Estimates, from a fitted model

For each compound: ML-estimated forbidden gap [eV]; ML-estimated melting point [K]; ML-estimated Debye temperature [K]; ML-estimated thermal conductivity κ [W m⁻¹ K⁻¹]
TiS1.51Se0.49 0.48, 1373, 294, 3.7
Y2PMnO6 4.0, 1796, 492, 2.9
AsAg(BrO4)2 3.1, 526, 236, 1.0
KInSi2Pb4Se10 1.6, 1015, 163, 0.40
YBiSbBrO4 2.2, 1339, 296, 1.5
EuB(SbO4)2 3.0, 1492, 418, 5.2
Ce2Se2Te 1.5, 1956, 208, 1.2
RbAg2PS4 (space group I-42m, tetragonal) 3.0, 965, 215, 0.51
Mg0.62Mn0.38GeN2 3.0, 1655, 578, 10
Ga0.33Cu0.55Ge0.67S2 2.2, 1109, 308, 2.0
In0.93Ni0.07TaO4 4.6, 2010, 449, 5.0
Ti2.7Zr0.3N4 1.0, 2175, 761, 4.8
Al2Ga2Bi2O9 3.0, 1570, 427, 4.0
Rb3VSe4 (space group I-43m, cubic) 1.8, 998, 139, 0.71
Bi2Se2.3Te0.7 0.27, 945, 176, 1.0
Rb4Fe3Te4O13 2.7, 1044, 247, 1.3
KSb(HfS3)2 1.8, 1323, 211, 1.2
GdMg4B3O10 6.3, 1706, 619, 3.4
Ba5Tb6Zr2Se12S6 1.7, 1768, 235, 0.9
Co2S3 (space group Pbcn) 0.47, 1264, 470, 7.2
CsInMo2O8 (space group P-3m1, trigonal) 4.1, 1269, 235, 2.3
RbCrTe2 0.8, 1194, 198, 1.6
Be3Zr2S7 2.0, 1553, 390, 2.5
LiNb2TeS10 1.5, 965, 252, 1.3
BaPrCuN3 0.78, 1407, 318, 2.7
Eu2.85Sr0.15Li2Si2Se8 2.3, 1249, 213, 1.2
Rb1.88Ag0.12B10H6O19 4.1, 718, 367, 2.1
Y6Si8NiN2O23 4.3, 1893, 584, 3.5
Hg2NO0.1F0.9 2.1, 821, 143, 1.2
Cu3IS10Sb6 (space group Pnma, orthorhombic) 1.3, 827, 223, 0.8
In1.1Cu1.37Se1.63 1.1, 1093, 212, 2.7
MgAg2SnSe4 1.5, 1119, 179, 0.67